Formula	Symmetry	System	Method	E_form [eV]
Bi3RhCa3	No. 64	neutral vacancy on the calcium sublattice (VCa), Ca-rich limit	ML-r2SCAN meta-GGA	2.71
MgAg6Al5	Cmmm	neutral Mg vacancy, Mg-rich	ML-r2SCAN meta-GGA	0.46